Estimates, from a fitted model

# ML-estimated enthalpy of formation [eV/atom]; ML-estimated thermal conductivity [W m⁻¹ K⁻¹]; ML-estimated Debye characteristic temperature [K]
CsKTiF₆: -3.44 1.25 241
Cs₃Na(MoS₄)₂: -1.07 0.91 159
LiBr0.8Cl0.2: -1.88 1.34 276
CsRb₂HgBr₅: -1.56 0.370 104
LiSe: -1.04 1.60 262
CrPb₅S₈: -0.50 0.64 169
BaZnF₆: -2.70 1.61 286
Rb₆SmB₃O₉: -2.53 1.09 265
Cr₄Ag₆O₁₅: -1.15 1.08 240
RbCaN: -0.48 2.51 245
Li₂Si₂Ru₂O₉: -2.20 4.95 533
Cu₂BeSnS₄: -0.64 3.59 350
Cs₃SmBr₃F₉: -2.41 0.55 154
Ca₅CuO₅: -2.84 3.70 529
Sr₃Zn₂O₅: -2.55 2.37 405
C₄Cl₁₃: -0.30 1.92 172
Ag2SnPtO4: -0.88 3.22 241
LuCoN2 (Amm2): -0.99 18.0 409
orthorhombic Mn₃O (Pnma): -0.82 7.1 431
scandium dioxide: -3.31 11.3 685
HfO₃: -2.87 6.4 427
BaAlSiO₄F: -3.56 3.11 496
Sc2CoSn (P4/mmm): -0.60 21.4 335
HoHg₆Te₄Cl₇: -0.88 0.362 132